A fitted model's guesses for materials that may not exist (not calculations).

- Mg (0001) [P6_3/mmc]/BaTiO3 (100) [P4mm]: ML-r²SCAN+rVV10 d_min (film–substrate) 2.05 angstrom
- NbWONI4 (P1), at 300 K: ML-r2SCAN lattice thermal diffusivity α_L 4.3 mm²/s
- Ga9FeSb7Rh14 (I4/m): ML-r2SCAN atomisation energy per atom 4.50 eV per atom
- Sn2TaZr3C2 (P3m1, trigonal): ML-r2SCAN figure of merit ρ_0λ 14.3 ×10⁻¹⁶ Ω m²
- Pnma TiSi(001) on R3m Ga3PO7(11-20): ML-r²SCAN+rVV10 interfacial dipole shift -0.93 eV
- Mn2TmGe2 (001) (I4/mmm, tetragonal): ML-r2SCAN tensile surface stress τ averaged over in-plane directions 0.52 N/m
- In3LaTe4 (R-3m, rhombohedral): ML-r²SCAN+rVV10 C11 61 GPa
- GaPd4Ba2P3 (P-4m2, tetragonal): ML-r2SCAN universal elastic anisotropy index 0.54
- AgMg5Er6 (Immm, orthorhombic): ML-r2SCAN lateral contraction ratio ν 0.268
- Y5As4S (I4/m, tetragonal): ML-r2SCAN minimum plasma frequency 3.41 eV
- NaLuCl4 (Pbcn): ML-r²SCAN+rVV10 estimated slope of E_g versus the natural logarithm of volume 1.45 eV
- Ni2GeTe3 (P-3m1, trigonal): ML-r²SCAN+rVV10 atomisation energy per atom 3.73 eV per atom